Machine-learning estimates, not calculations

Sb(0001) on TiSi-ended Ti5Si3(10−11) (Mn5Si3 structure) by estimated r2SCAN+rVV10 (remark: this method has passed no lab check, and failed one on pairs that react) -> reversible work per unit area to separate the interface into two free surfaces 1.55 J/m^2
cubic LaH2(110)/tetragonal Sr2TiO4(001) by estimated r2SCAN+rVV10 (remark: this method failed a lab check: work of separation) -> work per unit area to separate the interface into two free surfaces 1.27 J/m^2